Machine-learning estimates, not calculations

formula, space group, system, method, remark, trap level E_t − E_v (0/2−) [eV]
ordered Hf0.5Zr0.5O2, Pc, "Na_{i}–In_{Zr}, ordered alloy phase", surrogate HSE06 hybrid DFT, shallow levels aren't counted, 5.37
polar orthorhombic hafnium oxide, Pca21, Si_{Hf}–Be_{Hf}, ML-predicted HSE06 hybrid DFT, shallow levels aren't counted, 1.65